amorphous SiO2/HfO2 with an oxide layer of 75% Y and 25% Cs / ML-r2SCAN (remark: a learned potential made the glass; this method failed a lab check; the HfO2 is largely crystalline) / ΔV_th -0.789 V
amorphous SiO2/HfO2 with an oxide layer of 75% In and 25% Ce / ML-r2SCAN (remark: a learned potential made the glass; this method failed a lab check; the HfO2 is largely crystalline) / ΔV_th -0.244 V
a-SiO2/a-HfO2 interface with C–Ti oxide interlayer (cation ratio 50:50) / ML-r2SCAN (remark: a learned potential made the glass; this method failed a lab check; the HfO2 is largely crystalline) / ΔV_th -0.274 V
amorphous SiO2/HfO2 with an oxide layer of 50% Be and 50% Th / ML-r2SCAN (remark: a learned potential made the glass; this method failed a lab check; the HfO2 is largely crystalline) / ΔV_th -0.206 V
amorphous SiO2/HfO2 with an oxide layer of 50% Mg and 50% P / ML-r2SCAN (remark: a learned potential made the glass; this method failed a lab check; the HfO2 is largely crystalline) / ΔV_th -0.319 V
amorphous SiO2/HfO2 with a dipole layer of Ac oxide (10.9×10¹⁴ cations/cm²) / ML-r2SCAN (remark: a learned potential made the glass; this method failed a lab check; the HfO2 is largely crystalline) / ΔV_th -0.599 V
amorphous SiO2/HfO2 with an oxide layer of 75% Sm and 25% B / ML-r2SCAN (remark: a learned potential made the glass; this method failed a lab check; the HfO2 is largely crystalline) / ΔV_th -0.404 V
amorphous SiO2/HfO2 with a dipole layer of Nb oxide (10.9×10¹⁴ cations/cm²) / ML-r2SCAN (remark: a learned potential made the glass; this method failed a lab check; the HfO2 is largely crystalline) / ΔV_th -0.238 V
a-SiO2/a-HfO2 interface with Nd–Li oxide interlayer (cation ratio 50:50) / ML-r2SCAN (remark: a learned potential made the glass; this method failed a lab check; the HfO2 is largely crystalline) / ΔV_th -0.751 V
amorphous SiO2/HfO2 with an oxide layer of 75% Cs and 25% La / ML-r2SCAN (remark: a learned potential made the glass; this method failed a lab check; the HfO2 is largely crystalline) / ΔV_th -1.866 V
a-SiO2/a-HfO2 interface with Zr–Ga oxide interlayer (cation ratio 75:25) / ML-r2SCAN (remark: a learned potential made the glass; this method failed a lab check; the HfO2 is largely crystalline) / ΔV_th -0.048 V
a-SiO2/a-HfO2 interface with Lu–Ga oxide interlayer (cation ratio 50:50) / ML-r2SCAN (remark: a learned potential made the glass; this method failed a lab check; the HfO2 is largely crystalline) / ΔV_th -0.083 V
a-SiO2/a-HfO2 interface with B–Al oxide interlayer (cation ratio 75:25) / ML-r2SCAN (remark: a learned potential made the glass; this method failed a lab check; the HfO2 is largely crystalline) / ΔV_th -0.107 V
amorphous SiO2/HfO2 with an oxide layer of 75% Th and 25% Y / ML-r2SCAN (remark: a learned potential made the glass; this method failed a lab check; the HfO2 is largely crystalline) / ΔV_th -0.381 V
amorphous SiO2/HfO2 with a dipole layer of U oxide (10.9×10¹⁴ cations/cm²) / ML-r2SCAN (remark: a learned potential made the glass; this method failed a lab check; the HfO2 is largely crystalline) / ΔV_th -0.257 V
a-SiO2/a-HfO2 interface with La–Li oxide interlayer (cation ratio 50:50) / ML-r2SCAN (remark: a learned potential made the glass; this method failed a lab check; the HfO2 is largely crystalline) / ΔV_th -0.793 V
amorphous SiO2/HfO2 with an oxide layer of Gd, at 3.6×10¹⁴ cations/cm² / ML-r2SCAN (remark: a learned potential made the glass; this method failed a lab check; the HfO2 is largely crystalline) / ΔV_th -0.446 V
a-SiO2/a-HfO2 interface with C–Te oxide interlayer (cation ratio 75:25) / ML-r2SCAN (remark: a learned potential made the glass; this method failed a lab check; the HfO2 is largely crystalline) / ΔV_th -0.894 V
amorphous SiO2/HfO2 with a dipole layer of P oxide (3.6×10¹⁴ cations/cm²) / ML-r2SCAN (remark: a learned potential made the glass; this method failed a lab check; the HfO2 is largely crystalline) / ΔV_th -0.478 V
amorphous SiO2/HfO2 stack with a layer of terbium oxide / ML-r2SCAN (remark: a learned potential made the glass; this method failed a lab check; the HfO2 is largely crystalline) / ΔV_th -0.410 V
a-SiO2/a-HfO2 interface with Eu–Gd oxide interlayer (cation ratio 50:50) / ML-r2SCAN (remark: a learned potential made the glass; this method failed a lab check; the HfO2 is largely crystalline) / ΔV_th -0.451 V
a-SiO2/a-HfO2 interface with Ga–Ho oxide interlayer (cation ratio 50:50) / ML-r2SCAN (remark: a learned potential made the glass; this method failed a lab check; the HfO2 is largely crystalline) / ΔV_th -0.146 V
a-SiO2/a-HfO2 interface with B–P oxide interlayer (cation ratio 50:50) / ML-r2SCAN (remark: a learned potential made the glass; this method failed a lab check; the HfO2 is largely crystalline) / ΔV_th -0.355 V
a-SiO2/a-HfO2 interface with Pr–Ta oxide interlayer (cation ratio 50:50) / ML-r2SCAN (remark: a learned potential made the glass; this method failed a lab check; the HfO2 is largely crystalline) / ΔV_th -0.326 V